Machine-learning estimates for known or invented materials (not simulated directly)

C9H7AlO4Cd in C2/c, O vacancy / ML-HSE06 (remark: further charges may be stable) / acceptor ionization energy (0/-): 4.63 eV
Y5C4(010) slab in Pnma, no. 62 / an ML model of the study of adsorption in HSE06 (starting from r²SCAN's structures) / energy of hydrogen adsorption with the Heyd–Scuseria–Ernzerhof (HSE06) functional: -1.30 eV
crystalline Tc3TaC4/HfO2 interface / ML-r²SCAN (remark: a learned potential made the glass; this method failed a lab check) / effective work function: 4.32 eV
MgAl2Se4(0001) [R-3m]/Bi2Se3(0001) [R-3m] heterointerface / ML-r²SCAN+rVV10 with HSE06 band edges / valence band offset of MgAl2Se4 with respect to Bi2Se3: 0.39 eV
Ca3V2O8(11-2) [C2/m]/LaGaO3(110) [Pnma] heterointerface / ML-r²SCAN+rVV10 with HSE06 band edges / valence band offset of Ca3V2O8 with respect to LaGaO3: -0.38 eV
Fm-3m Co2MnSn(111) on R-3c IrF3(10-11) / ML-r²SCAN+rVV10 with HSE06 band edges (remark: this method failed a lab check) / n-type barrier height: 1.98 eV
Te-Al-Sn glass (41 at.% Al and 17 at.% Sn, balance Te) / ML-r²SCAN+rVV10 (remark: a learned potential made the glass) / density: 4.79 g/cm^3
MgTiF6 in R-3 / ML-r²SCAN (remark: without LO-TO splitting) / highest phonon wavenumber at q = 0 (without LO–TO splitting): 657 cm-1
Y3Rh2Ga4(010) slab in C2/m, no. 12 / ML-r²SCAN / E_vac − EF: 3.84 eV
Ba7In9AgSnAu17 in Ibam, no. 72 / ML-r²SCAN / free-carrier plasma frequency: 3.14 eV
Cs3PaSe4 in Cmmm, no. 65, V_Se, in the growth limit that most favours this defect / ML-r²SCAN with HSE06 band edges (remark: further charges may be stable) / defect formation energy with EF halfway between the VBM and CBM: 0.14 eV
RaIn4Se7(110) slab in C2/c, no. 15, from the bulk band edges / ML-r²SCAN / VBM depth below vacuum: 5.64 eV